ML-r2SCAN meta-GGA gives a film of Pt2Ge on CdS(0001) an interface energy E_int of 0.82 J m⁻². ML-r2SCAN with HSE06 band edges gives a selenium-site vacancy (V_Se) in ZnBeSe2 in I-42d, tetragonal (Δμ at the growth limit of lowest defect ΔHf) (remark: further charges may be stable) a defect formation energy at mid-gap of 2.44 eV. ML-r2SCAN meta-GGA predicts that the Zr_Y–Y_Zr double antisite in YZr15O12N13 in R3, rhombohedral (charge: 0) has a formation energy of a pair of neighbouring anti-site defects of -0.21 eV. ML-r2SCAN+rVV10 with HSE06 band edges gives an Al2O3(100) (C2/m)/GeO2(110) (P42/mnm) stack a valence band offset of Al2O3 with respect to GeO2 of 1.11 eV.